ML estimates for known or invented materials (not calculations)

[ML-r2SCAN meta-GGA] amorphous Se62Zn38 oxynitride with 14% N (remark: a learned potential made the glass): energy of formation = -1.57 eV/atom
[ML-r2SCAN meta-GGA] amorphous Si74Sc17Ti9 oxynitride with 27% N (remark: a learned potential made the glass): energy of formation = -2.48 eV/atom
[ML-r2SCAN meta-GGA] a-Mg0.72Ta0.28Ox (remark: a learned potential made the glass): energy of formation = -2.89 eV/atom
[ML-r2SCAN meta-GGA] a-Si-Sr-O-N (cation ratio Si:Sr = 84:16, N/(N+O) = 0.17) (remark: a learned potential made the glass): energy of formation = -2.62 eV/atom
[ML-r2SCAN+D3] a-Ge–Si–Se (9 at.% Ge, 12 at.% Si and 79 at.% Se) (remark: a learned potential made the glass): energy of formation = -0.17 eV/atom
[ML-r2SCAN+D3] amorphous Ge23Si12Ga49Te16 (remark: a learned potential made the glass): energy of formation = -0.20 eV/atom
[ML-r2SCAN meta-GGA] a-Si-Al-Ta-O-N (cation ratio Si:Al:Ta = 44:38:18, N/(N+O) = 0.21) (remark: a learned potential made the glass): energy of formation = -2.53 eV/atom
[ML-r2SCAN+D3] a-Ga–Te–Se–S (11 at.% Ga, 7 at.% Te, 63 at.% Se and 19 at.% S) (remark: a learned potential made the glass): energy of formation = -0.09 eV/atom
[ML-r2SCAN meta-GGA] a-Si-Al-Sc-O-N (cation ratio Si:Al:Sc = 89:8:3, N/(N+O) = 0.34) (remark: a learned potential made the glass): energy of formation = -2.21 eV/atom
[ML-r2SCAN+D3] a-Ge–As–Te–Se (17 at.% Ge, 9 at.% As, 20 at.% Te and 54 at.% Se) (remark: a learned potential made the glass): energy of formation = -0.07 eV/atom
[ML-r2SCAN+D3] a-Si–Sb–Te (35 at.% Si, 8 at.% Sb and 57 at.% Te) (remark: a learned potential made the glass): energy of formation = 0.02 eV/atom
[ML-r2SCAN+D3] a-Ga–Al–S (24 at.% Ga, 18 at.% Al and 58 at.% S) (remark: a learned potential made the glass): energy of formation = -1.03 eV/atom